Estimates, from a fitted model

# ML-estimated band gap [eV]
Li0.25H0.75Ba2Fe2N3 (C2/c), 0.86
Al0.5In0.5N, 2.86
Ag3OsK2S5, 1.25
Ca12Ge17B8S58, 2.99
Ba3Ho2Sb0.03P3.97S16, 3.27
GaSb0.92As0.08, 0.66
YbPbClO2 (I4/mmm), 3.30
MoLa3O6F3, 3.45
Co4SbS7, 0.51
Tl2SI6, 1.66
Sn2Cs3P5Se18 (Cc, #9), 2.00
KV2F7, 3.85
Cu3Mg2O6Re, 1.74
NaInTe1.5Ti0.5O6, 3.71
Ga1.8Ag0.12Se2.88, 2.06
SmTbK2S4, 3.56
K5Zn4H4Pb5Se17N, 1.47
BAsPt, 0.83
CoK2S2, 2.23
TaLuSr2O6, 4.67
CaEuO3, 3.02
RuK4O4, 0.94
MgBiBrO2, 3.46
BiCl6K2Na, 3.21
Rb4Zr3Se15, 1.82
MnLa2TeO6, 2.35
Dy7O5F11, 7.34
TlCr5Fe2O11, 1.63
ScOs2Ge2, 0.28
TlCsTe4, 0.86
Sr0.9Ca0.1Bi2O4, 3.00
SmKGeO4 (P2_12_12_1, #19), 5.17